Calculated results with some random noise added

H migration by the interstitial mechanism in Ge (Fd-3m) (diamond-cubic, charge +1) was studied in approximate r²SCAN, where its energy barrier for three-dimensional migration equals 0.79 eV.

Y migration by the vacancy mechanism in HfO2 (P21/c) (monoclinic, on Hf's site, paired with a vacancy of Hf, charge -5) was studied in approximate HSE (remark: The guest and the vacancy have formal charges of one sign, so they may repel, and be kept together only by the definition), where its migration energy along [0 0 1] equals 2.57 eV.